Estimates from a network trained on simulations for known or invented materials (not first-principles results).

| crystal | symmetry | theory | Δn(λ → ∞) |
|---|---|---|---|
| rhombohedral Sn$_{3}$(PO$_{4}$)F$_{3}$ | R3 | ML-r2SCAN shifted to the HSE06 gap | 0.013 |
| trigonal Zr$_{2}$N$_{3}$H | P3m1 | ML-r2SCAN shifted to the HSE06 gap | 0.12 |
| NpTa2H3F18 | P-1 | ML-r2SCAN+rVV10 shifted to the HSE06 gap | 0.04 |
| monoclinic Tl(H$_{3}$PO$_{4}$)(H$_{2}$PO$_{4}$) | P2$_{1}$/c | ML-r2SCAN shifted to the HSE06 gap | 0.03 |
| K2Be4SnF12 | R-3m | ML-r2SCAN shifted to the HSE06 gap | 0.008 |
| monoclinic C$_{6}$F$_{10}$Br$_{2}$Cl$_{2}$CuN$_{8}$ | P2$_{1}$/c | ML-r2SCAN+rVV10 shifted to the HSE06 gap | 0.26 |
| monoclinic CRuO$_{4}$ | P2$_{1}$/c | ML-r2SCAN shifted to the HSE06 gap | 0.5 |
| rhombohedral Ce1 Cs2 Cu3 F12 | R-3m | ML-r2SCAN shifted to the HSE06 gap | 0.08 |
| trigonal NaAc$_{3}$Si$_{2}$O$_{9}$ | P$\bar{3}$m1 | ML-r2SCAN+U shifted to the HSE06 gap | 0.009 |
| tetragonal Sr(GaH$_{4}$)$_{2}$ | I$\bar{4}$2d | ML-r2SCAN shifted to the HSE06 gap | 0.015 |
| tetragonal vanadium(III) fluoride | I4$_{1}$/a | ML-r2SCAN+U shifted to the HSE06 gap | 0.03 |
| monoclinic Mg$_{2}$CdO$_{2}$Br$_{2}$ | C2/m | ML-r2SCAN shifted to the HSE06 gap | 0.06 |
| Rb3K(HfO3)2 | P-3m1 | ML-r2SCAN shifted to the HSE06 gap | 0.04 |
| triclinic SrLaSiAlO6 | P-1 | ML-r2SCAN+U shifted to the HSE06 gap | 0.017 |
| monoclinic BSnN$_{3}$H$_{9}$ | P2$_{1}$/c | ML-r2SCAN+rVV10 shifted to the HSE06 gap | 0.06 |
| GeOS | P-4 | ML-r2SCAN shifted to the HSE06 gap | 0.12 |